Estimates from a network trained on simulations:

CdCu2O3 [P-1, #2], (010) slab by ML-r2SCAN+rVV10 → ionization energy 5.06 eV
PbLu2Se4 [P2/m, #10], (001) slab by ML-r2SCAN+rVV10 → ionization energy 4.55 eV
Sr5Bi2O2 [P4/mmm, #123], (112) slab by ML-DFT-r2SCAN → ionization energy 2.31 eV
IrSbTe [P213, #198], (100) slab by ML-r2SCAN+rVV10 → ionization energy 5.03 eV
Be2InSi2N5 [C2, #5], (001) slab by ML-DFT-r2SCAN → ionization energy 5.25 eV
TlTeI [P21/c, #14], (100) slab by ML-r2SCAN+D4 → ionization energy 5.50 eV
Ga2GeSe [I-42d], (110) surface by ML-r2SCAN+rVV10 → ionization energy 5.07 eV
BaRuV2O8 [C2/m, #12], (001) slab by ML-DFT-r2SCAN → ionization energy 3.34 eV
Eu3SbO7 [Cmcm], (011) surface by ML-DFT-r2SCAN → ionization energy 5.39 eV
YBO3 [P21/c], (11-2) surface by ML-r2SCAN+rVV10 → ionization energy 6.49 eV
LiMgF3 [R3c], (12-32) surface by ML-DFT-r2SCAN → ionization energy 8.67 eV
Ac9U2Mn7Ga7O42 [Cmme, #67], (001) slab by ML-r2SCAN+U → ionization energy 4.95 eV
indium monotelluride [P63/mmc, #194], (0001) slab by ML-r2SCAN+rVV10 → ionization energy 5.34 eV
Ca2CrNbO6 [P3m1, #156], (0001) slab by ML-DFT-r2SCAN → ionization energy 3.58 eV
BeGa2SiN4 [I-4], (100) surface by ML-DFT-r2SCAN → ionization energy 5.40 eV
K2GeSe4 [Pnma, #62], (101) slab by ML-DFT-r2SCAN → ionization energy 4.57 eV
NiHfO3 [P63cm, #185], (11-20) slab by ML-r2SCAN+U → ionization energy 5.98 eV
AlGaGeO5 [C2, #5], (10-1) slab by ML-DFT-r2SCAN → ionization energy 7.55 eV
Sr6Sn3P2S17 [Pnma, #62], (001) slab by ML-r2SCAN+rVV10 → ionization energy 5.76 eV
Ba3GaSbN2 [Pnma, #62], (121) slab by ML-r2SCAN+rVV10 → ionization energy 2.80 eV
MgTiGe3O9 [R-3, #148], (0001) slab by ML-DFT-r2SCAN → ionization energy 6.04 eV
Ca6GdGa(BO3)6 [R-3, #148], (3-2-12) slab by ML-DFT-r2SCAN → ionization energy 5.68 eV
Ca2NbN3 [Cmc21, #36], (011) slab by ML-DFT-r2SCAN → ionization energy 3.15 eV
AgRhS2 [R-3m, #166], (01-12) slab by ML-r2SCAN+rVV10 → ionization energy 5.56 eV
K3BSe3 [P63/m, #176], (11-21) slab by ML-DFT-r2SCAN → ionization energy 3.99 eV
ScGaTeO6 [P312], (2-1-12) surface by ML-DFT-r2SCAN → ionization energy 7.25 eV
Y4N3F3 [I213], (310) surface by ML-DFT-r2SCAN → ionization energy 3.61 eV
TcCl3 [C2/m], (010) surface by ML-r2SCAN+rVV10 → ionization energy 6.17 eV
Sn6As4P2O21 [P-421c, #114], (001) slab by ML-r2SCAN+U → ionization energy 6.47 eV
Mg3Ga2Se6 [R-3m, #166], (10-14) slab by ML-DFT-r2SCAN → ionization energy 5.45 eV
Ag2GeTe2S [Cmc21, #36], (100) slab by ML-r2SCAN+rVV10 → ionization energy 5.14 eV
copper(I) sulfide [Cmcm, #63], (010) slab by ML-r2SCAN+rVV10 → ionization energy 5.11 eV